Rough figures, taken from calculations and perturbed at random.

The approximate DFT-HSE06 functional places the (+2/+1) defect level above the top of the valence band for the N-N pair (N_O–N_O) in cubic O₃Sc₂ at about 2.54 eV.
The upper limit on E_mig for 3D diffusion for V_Ga-mediated Be_Ga diffusion in GaN (-4 charge state) (remark: The guest and the vacancy have formal charges of one sign, so they may repel, and be kept together only by the definition), according to approximate DFT-r2SCAN, is about 2.48 eV.
Checked the approximate DFT-r2SCAN upper limit on E_mig for 3D diffusion for Na hopping between interstitial positions in ordered zinc-blende In₀.₅Ga₀.₅As (P-4m2, tetragonal, +1 charge state) and got about 1.42 eV.
For Si in place of Al or Ga at the interface of AlAs on GaAs(001) (1.56×10¹⁴ per cm²), the approximate DFT-r2SCAN impurity segregation energy (interface minus bulk GaAs) is 0.04 eV.
[approximate r2SCAN+rVV10] The unrelaxed work of adhesion for single-layer arsenene in contact with Rh (100) (remark: the sheet didn't stay whole) is 2.38 J/m².
The impurity energy difference (In₀.₅Al₀.₅P bulk minus In₀.₅Ga₀.₅P bulk) for Ge in place of Al, Ga or In at the interface of In0.5Al0.5P on In0.5Ga0.5P(001) (1.55×10¹⁴ per cm²), according to approximate DFT-r2SCAN, is -0.02 eV.
